These calculated values have been blurred a little, so none is exact.

With approximate HSE, the migration barrier (within the (0 0 1) plane) for migration of the As_N–v_N pair in hexagonal boron nitride (P6₃/mmc, +1 charge state) is 5.44 eV.
Density functional theory with approximate HSE puts the migration barrier (within the (0 0 1) plane) for N migration by the interstitial mechanism in WSe2 (P63/mmc, bulk 2H, charge -1) at about 2.7 eV.
The approximate HSE migration barrier (in all three dimensions) for Hfᵢ migration in ordered zinc blende GeSi (F4̄3m, +1 charge state, unpaired electrons: 3) (remark: If the spin changes on the way, to 1 unpaired electrons, the barrier in r2SCAN could be as low as 1.88 eV; If the spin changes on the way, to 1 unpaired electrons, the barrier in HSE06 could be as low as 1.95 eV) is about 2.88 eV.
Result for Kᵢ migration in α-quartz germania (P3₁21, +1 charge state), approximate HSE level, migration barrier (along [0 0 1]): about 0.5 eV.
Going by approximate r²SCAN, the migration barrier (along [0 0 1]) for Mgᵢ migration in rutile tin dioxide (P4₂/mnm, +2 charge state) should be 0.27 eV.
Approximate HSE puts the migration barrier (in all three dimensions) for Crᵢ migration in diamond-cubic carbon (Fd3̄m, neutral) (remark: At the highest saddle the closed shell isn't the lowest electronic state) at about 2.4 eV.
The approximate r²SCAN value of the migration barrier (in all three dimensions) for Mnᵢ migration in ordered zinc blende GeSi (F4̄3m, +1 charge state, unpaired electrons: 4) is 0.9 eV.
Density functional theory with approximate r²SCAN puts the migration barrier (within the (0 0 1) plane) for Re migration by the vacancy mechanism in TaN (P-6m2, WC-type, on Ta's site, paired with a vacancy of Ta) at about 4.4 eV.
In this work, the migration barrier (in all three dimensions) for Li migration by the interstitial mechanism in Ge (Fd-3m, diamond-cubic, charge +1) at the approximate HSE level is about 0.44 eV.
